Surrogate-model predictions

diamond cubic Si (Fd-3m), Pd on Si's site next to Pt on Si's site; surrogate HSE06 hybrid DFT; E_bind (Pd_{Si}⁻¹ + Pt_{Si}⁻¹ → (Pd_{Si}-Pt_{Si})⁻², isolated defects minus complex): 1.02 eV
cubic diamond (carbon), Bi_{C}–Mg_{C}; ML-predicted HSE06 hybrid DFT; E_bind (Bi_{C}⁺¹ + Mg_{C}⁰ → (Bi_{C}-Mg_{C})⁺¹, isolated defects minus complex): 5.54 eV
corundum (aluminum oxide), V_{Al}–Beᵢ; ML-HSE06 hybrid DFT; E_bind (V_{Al}⁻³ + Beᵢ⁺² → (V_{Al}-Beᵢ)⁻¹, isolated defects minus complex): 4.32 eV
wurtzite gallium nitride, B_{Ga}–Zr_{Ga}; ML-HSE06 hybrid DFT; E_bind (B_{Ga}⁰ + Zr_{Ga}⁺¹ → (B_{Ga}-Zr_{Ga})⁺¹, isolated defects minus complex): 0.16 eV
monoclinic hafnia (P2₁/c, monoclinic), Ta_{Hf}–Liᵢ; ML-HSE06 hybrid DFT; E_bind (Ta_{Hf}⁺¹ + Liᵢ⁺¹ → (Ta_{Hf}-Liᵢ)⁺², isolated defects minus complex): -0.13 eV
m-zirconium dioxide, P_{Zr}–Mnᵢ; surrogate HSE06 hybrid DFT; E_bind (P_{Zr}⁺¹ + Mnᵢ⁺² → (P_{Zr}-Mnᵢ)⁺³, isolated defects minus complex): 0.75 eV
β-gallium(III) oxide (C2/m, monoclinic), Li_{Ga}–V_{Ga}; ML-estimated HSE06 hybrid DFT; E_bind (neutral pair from neutral constituents, isolated defects minus complex): 1.56 eV
HfZrO4 (Pc), Mn on Hf's site next to N on O's site, an ordered alloy; ML-predicted HSE06 hybrid DFT; E_bind (Mn_{Hf}⁰ + N_{O}⁺¹ → (Mn_{Hf}-N_{O})⁺¹, isolated defects minus complex): 1.4 eV
wurtzite aluminum nitride (P6₃mc, hexagonal), In_{Al}–Si_{Al}; surrogate HSE06 hybrid DFT; E_bind (In_{Al}⁰ + Si_{Al}⁺¹ → (In_{Al}-Si_{Al})⁺¹, isolated defects minus complex): 0.07 eV
3C-silicon carbide (F-43m, cubic), Al_{Si}–As_{C}; ML-estimated HSE06 hybrid DFT; E_bind (Fermi energy at the conduction band edge, isolated defects minus complex): 0.56 eV
rhombohedral LaAlO3 (R-3c), Mo on Al's site next to Y on Al's site; ML-estimated HSE06 hybrid DFT; E_bind (Mo_{Al}⁻¹ + Y_{Al}⁰ → (Mo_{Al}-Y_{Al})⁻¹, isolated defects minus complex): 0.15 eV
alpha-quartz silica (P3₂21, trigonal), C_{Si}–Nᵢ; surrogate HSE06 hybrid DFT; E_bind (neutral pair from neutral constituents, isolated defects minus complex): 1.27 eV
hexagonal lanthana, Cl_{O}–Sb_{La}; ML-HSE06 hybrid DFT; E_bind (Cl_{O}⁺¹ + Sb_{La}⁻² → (Cl_{O}-Sb_{La})⁻¹, isolated defects minus complex): 1.04 eV
cubic indium(III) oxide, C_{O}–K_{In}; ML-predicted HSE06 hybrid DFT; E_bind (C_{O}⁺⁴ + K_{In}⁻² → (C_{O}-K_{In})⁺², isolated defects minus complex): 3.48 eV
α-quartz germania, Li_{Ge}–Nb_{Ge}; ML-estimated HSE06 hybrid DFT; E_bind (Li_{Ge}⁰ + Nb_{Ge}⁺¹ → (Li_{Ge}-Nb_{Ge})⁺¹, isolated defects minus complex): 1.18 eV
BN (F-43m), interstitial Fe next to interstitial H; ML-HSE06 hybrid DFT; E_bind (Feᵢ⁰ + Hᵢ⁻¹ → (Feᵢ-Hᵢ)⁻¹, isolated defects minus complex): 0.98 eV
β-silicon nitride (P6₃/m, hexagonal), P_{Si}–Sn_{Si}; ML-predicted HSE06 hybrid DFT; E_bind (Fermi energy at the valence band edge, isolated defects minus complex): 0.14 eV
tetragonal hafnium silicate (I4₁/amd, tetragonal), Si_{Hf}–Naᵢ; surrogate HSE06 hybrid DFT; E_bind (Si_{Hf}⁰ + Naᵢ⁺¹ → (Si_{Hf}-Naᵢ)⁺¹, isolated defects minus complex): 0.82 eV
α-germanium, Al_{Ge}–Te_{Ge}; ML-estimated HSE06 hybrid DFT; E_bind (Fermi energy at the valence band edge, isolated defects minus complex): 0.84 eV
rocksalt magnesium oxide, C_{O}–Li_{Mg}; ML-predicted HSE06 hybrid DFT; E_bind (C_{O}⁺¹ + Li_{Mg}⁻¹ → (C_{O}-Li_{Mg})⁰, isolated defects minus complex): 1.02 eV
zincblende indium phosphide, Ag_{In}–Ca_{In}; ML-predicted HSE06 hybrid DFT; E_bind (Ag_{In}⁰ + Ca_{In}⁻¹ → (Ag_{In}-Ca_{In})⁻¹, isolated defects minus complex): 0.16 eV